These calculated values have been blurred a little, so none is exact.

We consider diffusion of copper-site indium via copper vacancies in cubic copper (No. 225, fcc), for which the approximate DFT (r2SCAN) three-dimensional migration energy is about 1.14 eV.
For aluminum replacing yttrium neighboring an interstitial hydrogen atom in C-type yttrium oxide, we find the approximate hybrid DFT (HSE06) binding energy of the complex for neutral defects (> 0 is attractive) to be 0.11 eV.
Method: approximate r2SCAN+rVV10 with HSE06 band edges; property: valence band offset of InGaN$_2$ with respect to La$_2$Pd$_2$O$_5$; structure: Pmc21 InGaN2(110) [wurtzite (10-10)] on P42/m La2Pd2O5(100); value: about 0.60 eV.
Question: For carbon replacing silicon in α-quartz silica, what is the donor level (+/0) below E$_c$ in approximate hybrid DFT (HSE06)? Answer: about 7.19 eV.
The approximate HSE06 + SOC result for the electron SBH shift of In for Si in plane 2 (site 4, with 1 Ti and 4 Si as neighbours) at a contact of amorphous Ti0.50Si0.50 on Si, sample 19 is 0.28 eV.
Checked the approximate hybrid DFT (HSE06) double donor level (2+/+) above E$_v$ for silicon replacing gallium neighboring a nitrogen self-interstitial in hexagonal gallium nitride and got 0.96 eV.
For a bilayer with WSTe on top of zirconium disulfide (remark: unreliable, as it has next to no gap), the approximate r2SCAN+rVV10 with HSE06 band edges conduction band offset of WSTe with respect to ZrS$_2$ is 1.42 eV.
Modelling a bilayer with palladium disulfide on top of ZrSeS (remark: this method failed a lab check: barrier for holes) with approximate r2SCAN+rVV10 with HSE06 band edges, one finds that the valence band offset of ZrSeS with respect to PdS$_2$ is 0.0 eV.
Evaluating the diffusion activation energy for Pt migration by the vacancy mechanism in W (Im-3m, bcc, on W's site, paired with a vacancy of W) with approximate DFT (r2SCAN) gives about 4.5 eV.
